ML estimates for real and hypothetical materials (not calculations):

GdMnRbS3 (Cmcm) / ML-r2SCAN+rVV10 / cohesive energy 4.74 eV/atom
Sc2PCu9 (R-3m) / ML-DFT-r2SCAN / cohesive energy 4.09 eV/atom
Ca4Cu3Al (Cm) / ML-DFT-r2SCAN / cohesive energy 3.04 eV/atom
CsO3Pa (Pm-3m) / ML-r2SCAN+rVV10 / cohesive energy 6.63 eV/atom